Values estimated by a neural network for materials that may not exist

| Formula | Symmetry | System | Method | Energy of formation [eV] |
|---|---|---|---|---|
| beta-Hf2O9P2 | - | neutral V_Hf, Hf-rich limit | ML-DFT-r2SCAN | 16.5 |
| Ir3InTl4O14 | #166 | neutral V_O, O-rich limit | ML-DFT-r2SCAN | 0.5 |
| ScMg4Pt5 | P4/mmm | neutral Sc vacancy, Sc-rich | ML-DFT-r2SCAN | 3.6 |
| ScRh2B2C | I4/mmm | neutral B vacancy, B-rich | ML-DFT-r2SCAN | 2.1 |
| Sr3LiAsO6 | #2 | neutral V_O, O-rich limit | ML-DFT-r2SCAN | 4.2 |
| Pb2PdBi3O9 | #11 | neutral V_Bi, Bi-rich limit | ML-r²SCAN+U | 4.2 |
| Ta5TmB12 | #166 | neutral V_Tm, Tm-rich limit | ML-DFT-r2SCAN | 3.4 |
| OsSiSbTeS2 | #4 | neutral V_S, S-rich limit | ML-r²SCAN+rVV10 | 3.3 |
| NaLiNbFe4P4W | #157 | neutral V_Li, Li-rich limit | ML-DFT-r2SCAN | 1.2 |
| SnMg6O8 | #225 | neutral V_O, O-rich limit | ML-DFT-r2SCAN | 5.3 |
| LiZnSi | P-6m2 | neutral Si vacancy, Si-rich | ML-DFT-r2SCAN | 0.8 |
| Sn10Cu3In2Zn8Mg9 | #156 | neutral V_Sn, Sn-rich limit | ML-DFT-r2SCAN | 1.1 |
| ordered Hf0.5Zr0.5NI0.5Br0.5 | #3 | neutral V_N, N-rich limit | ML-DFT-r2SCAN | 4.2 |
| Sr3LaMn3O10 | P4/mmm | neutral Mn vacancy, Mn-rich | ML-DFT-r2SCAN | 6.2 |
| Li2Y2PaS6 | C2/m | neutral Pa vacancy, Pa-rich | ML-DFT-r2SCAN | 3.8 |
| NiSrGe3 | #107 | neutral V_Ge, Ge-rich limit | ML-DFT-r2SCAN | 1.1 |